Surrogate-model predictions

{"compound": "4H-silicon carbide", "system": "defect pair of a Li interstitial defect and a Cl interstitial defect", "method": "surrogate HSE", "remark": "shallow levels aren't counted", "transition level above valence band (+2/0) [eV]": 1.9}
{"compound": "sapphire (alumina)", "system": "defect pair of a Cr interstitial defect and a Cl dopant on an O site", "method": "ML-HSE", "remark": "shallow levels aren't counted", "transition level above valence band (+1/0) [eV]": 6.79}